Surrogate-model predictions

- Sr(001) deposited on MoB2(10−14): ML-estimated r2SCAN+rVV10 (remark: this method has passed no lab check, and failed one on pairs that react) interface separation energy 2.2 J m-2
- InBi(102) (P4/nmm) on a C(110) (Fd-3m) substrate: ML-estimated r2SCAN+rVV10 (remark: this method failed a lab check: work of separation) work of separation per unit area 1.6 J m-2
- Pm-3m ScRh3(100) on Pnma Ca2GeO4(010): ML-estimated r2SCAN+rVV10 (remark: this method failed a lab check: work of separation) work of separation per unit area 1.2 J m-2
- BaAg5(10-10) (P6/mmm) on an Ag3Sn(001) (Pmmn) substrate: ML-estimated r2SCAN+rVV10 work of separation per unit area 1.6 J m-2
- Ra(100) (Im-3m) on a SrCO3(101) (Pnma) substrate: ML-estimated r2SCAN+rVV10 (remark: this method failed a lab check: work of separation) work of separation per unit area 0.6 J m-2
- BaPd(010) (Cmcm) on a MoP2(010) (Cmc2_1) substrate: ML-estimated r2SCAN+rVV10 work of separation per unit area 1.4 J m-2
- HfB2(0001) (P6/mmm) on a Th(111) (Fm-3m) substrate: ML-estimated r2SCAN+rVV10 work of separation per unit area 4.6 J m-2
- Sn(100) deposited on TiC(110): ML-estimated r2SCAN+rVV10 (remark: this method has passed no lab check, and failed one on pairs that react) interface separation energy 2.5 J m-2
- Al3Sc(111) deposited on SrMoO3(110): ML-estimated r2SCAN+rVV10 (remark: this method has passed no lab check, and failed one on pairs that react) interface separation energy 1.9 J m-2
- Pd2Si(11-21) (P-62m) on a TaSb2(10-1) (C2/m) substrate: ML-estimated r2SCAN+rVV10 work of separation per unit area 1.6 J m-2
- WC(10-10) (P-6m2) on a Sr2In2O5(100) (Ima2) substrate: ML-estimated r2SCAN+rVV10 (remark: this method failed a lab check: work of separation) work of separation per unit area 2.2 J m-2
- CuAu(101) deposited on α-cristobalite-structured SiO2(111): ML-estimated r2SCAN+rVV10 (remark: this method failed a lab check: a work of adhesion's change between two substrates) interface separation energy 0.5 J m-2
- Sb2Te3(0001) (R-3m) on a Rb2CaH4(001) (I4/mmm) substrate: ML-estimated r2SCAN+rVV10 work of separation per unit area 0.2 J m-2
- P6/mmm LaCu2(0001) on Pnma GeS(100): ML-estimated r2SCAN+rVV10 (remark: this method failed a lab check: work of separation) work of separation per unit area 1.6 J m-2
- Al(001) deposited on 4H-structured SiC(11−20): ML-estimated r2SCAN+rVV10 (remark: this method failed its lab check) interface separation energy 2.6 J m-2
- Zn(10-10) (P6_3/mmc) on a Sr2TiO4(001) (I4/mmm) substrate: ML-estimated r2SCAN+rVV10 (remark: this method failed a lab check: work of separation) work of separation per unit area 0.8 J m-2
- BiGaO3(001) (Pcca) on a BeAl2O4(101) (Pnma) substrate: ML-estimated r2SCAN+rVV10 work of separation per unit area 2 J m-2
- NdCd(110) (Pm-3m) on a FePt(100) (P4/mmm) substrate: ML-estimated r2SCAN+rVV10 work of separation per unit area 3.8 J m-2
- DyH2(110) (Fm-3m) on a NbB(010) (Cmcm) substrate: ML-estimated r2SCAN+rVV10 work of separation per unit area 2.5 J m-2
- MoO2(100) (P4_2/mnm) on a K2O(110) (Fm-3m) substrate: ML-estimated r2SCAN+rVV10 (remark: this method failed a lab check: work of separation) work of separation per unit area 1.1 J m-2
- Pb(111) deposited on B-ended YB2(0001): ML-estimated r2SCAN+rVV10 (remark: this method has passed no lab check, and failed one on pairs that react) interface separation energy 2.3 J m-2
- HfSi(001) (Pnma) on an Al(100) (Fm-3m) substrate: ML-estimated r2SCAN+rVV10 work of separation per unit area 2.2 J m-2
- Pd(100) (Fm-3m) on a CsAu(110) (Pm-3m) substrate: ML-estimated r2SCAN+rVV10 (remark: this method failed a lab check: work of separation) work of separation per unit area 1.5 J m-2
- Pt(111) (Fm-3m) on a CdS(110) (F-43m) substrate: ML-estimated r2SCAN+rVV10 (remark: this method failed a lab check: work of separation) work of separation per unit area 1.7 J m-2
- MoS2(0001) (P6_3/mmc) on a CuRhO2(10-14) (R-3m) substrate: ML-estimated r2SCAN+rVV10 work of separation per unit area 0.4 J m-2
- Pm-3m Pd3Sn(111) on P-6m2 TaN(11-20): ML-estimated r2SCAN+rVV10 work of separation per unit area 3.2 J m-2
- Nb2C(201) (Pnma) on a Tm(0001) (P6_3/mmc) substrate: ML-estimated r2SCAN+rVV10 work of separation per unit area 3.7 J m-2
- HfSiO4(100) (I4_1/amd) on a ScAlN2(010) (Pmc2_1) [wurtzite (10-10)] substrate: ML-estimated r2SCAN+rVV10 work of separation per unit area 1.4 J m-2
- I4/mmm WSi2(001) on P21/c Co2Al9(001): ML-estimated r2SCAN+rVV10 work of separation per unit area 3.7 J m-2
- Zr2Ni(211) (I4/mcm) on a Co2AlSi2(11-20) (P-3m1) substrate: ML-estimated r2SCAN+rVV10 work of separation per unit area 3.7 J m-2
- YZn(110) (Pm-3m) on a LaCuOSe(100) (P4/nmm) substrate: ML-estimated r2SCAN+rVV10 (remark: this method failed a lab check: work of separation) work of separation per unit area 1.7 J m-2
- GeO2(100) (P4_2/mnm) on a FeBO3(10-14) (R-3c) substrate: ML-estimated r2SCAN+rVV10 work of separation per unit area 0.7 J m-2